We used a machine-learned model to estimate what the named method would give for every value below; these are not calculations or measurements. Some random noise has been added.

Estimated neutral complex binding energy for a single Bi atom replacing As paired with a single N atom replacing As at nearest-neighbour distance in GaAs (F-43m) (surrogate HSE06): 0.3 eV.
Based on surrogate HSE06, the binding energy (cost of moving the two defects far apart, all species neutral) for one C atom in an interstitial position directly beside Ni occupying one Zn site in ZnO (P63mc) is estimated at 3.2 eV.
Density functional theory with surrogate HSE06 puts the pair binding strength (energy by which the neutral pair lies below its separate neutral constituents) for the nearest-neighbour pair of one Ni atom in an interstitial position and one S atom in place of a host Te atom in zinc-blende CdTe at 0.4 eV.
For Ru occupying one Zn site adjacent to an extra Na atom between lattice sites in ZnO, the neutral-pair binding energy (positive when the pair is more stable than its separate neutral parts) expected from surrogate HSE06 is 0.39 eV.
In this work, the pairwise binding energy for the 1NN complex of an interstitial H atom with one Cr atom in place of a host Zn atom in ZnS (F-43m) (remark: all defects neutral) at the surrogate HSE06 level is 2.3 eV.
With the surrogate HSE06 functional, the binding energy (energy released when two neutral defects form a neutral pair) for a single Sb atom replacing Mo directly beside Ca at a site normally held by Te in monolayer MoTe2 works out to 1.66 eV.
Q: What is the surrogate HSE06 binding energy (separated minus paired, all defects neutral) for a pair of adjacent defects in bixbyite In2O3 comprising an extra Cu atom between lattice sites and substitutional Te on the O site? A: 0.14 eV.
Within the surrogate HSE06 approximation, the defect-pair binding energy (all species neutral, positive for attraction) for θ-Al2O3 with a single Ba atom replacing Al sitting right next to F at a site normally held by O takes the value about 5.9 eV.
The surrogate HSE06 prediction for the defect-defect binding energy of the B interstitial as a nearest neighbour of the Al interstitial in rock-salt MgO (remark: all defects neutral) is about 4.36 eV.
The binding energy for a complex of substitutional As on the B site and the Cu interstitial at nearest-neighbour separation in bulk hexagonal BN (remark: all defects neutral), according to surrogate HSE06, is about 2.6 eV.
Within surrogate HSE06, the neutral-pair binding energy for Mn at an interstitial site as a nearest neighbour of one Zr atom in an interstitial position in ZnS (F-43m) comes to 2.2 eV.
If surrogate HSE06 is used for the Mo_i defect adjacent to C at a site normally held by O in α-Al2O3, the resulting pair binding strength (energy by which the neutral pair lies below its separate neutral constituents) is 7.0 eV.
The surrogate HSE06 functional places the pair binding energy (neutral charge states, negative if unbound) for Mn on the Al sublattice adjacent to one Cl atom in an interstitial position in wurtzite AlN at about 0.74 eV.
In surrogate HSE06, the binding energy (drop in energy from two distant neutral defects to one neutral pair) associated with the nearest-neighbour pair of the F-on-As substitution and an interstitial Cl atom in zinc-blende BAs is 5.3 eV.
For the binding energy for an extra Fe atom between lattice sites directly beside substitutional As on the O site in Sc2O3 (remark: all defects neutral), the surrogate HSE06 value is 3.5 eV.
